At the ML-r²SCAN level, Sc3MgFe2 in P4/mmm, tetragonal shows a volume-normalized absorption cross section of a small nanosphere in water (400–700 nm) of 19.4 μm²/μm³.

According to ML-r²SCAN, Ti3Cr5 in Pmmm, orthorhombic has a volume-normalized absorption cross section of a small nanosphere in water (400–700 nm) of 9.7 μm²/μm³.

At the ML-r²SCAN level, Pd2In2Ga in P21/m shows a volume-normalized absorption cross section of a small nanosphere in water (400–700 nm) of 16.3 μm²/μm³.

According to ML-r²SCAN, Ag6Bi3Ru5Rh8 in Pmm2, orthorhombic has a volume-normalized absorption cross section of a small nanosphere in water (400–700 nm) of 11.6 μm²/μm³.

According to ML-r²SCAN, MgSn in P4/mmm, tetragonal has a volume-normalized absorption cross section of a small nanosphere in water (400–700 nm) of 10.1 μm²/μm³.

At the ML-r²SCAN level, Sr6Co2Ge7C2 in I4/mmm, tetragonal shows a volume-normalized absorption cross section of a small nanosphere in water (400–700 nm) of 17.7 μm²/μm³.

According to ML-r²SCAN, Zr3Cu5 in Pmmm, orthorhombic has a volume-normalized absorption cross section of a small nanosphere in water (400–700 nm) of 18.2 μm²/μm³.

According to ML-r²SCAN, Ba2CuSi in Amm2, orthorhombic has a volume-normalized absorption cross section of a small nanosphere in water (400–700 nm) of 18.2 μm²/μm³.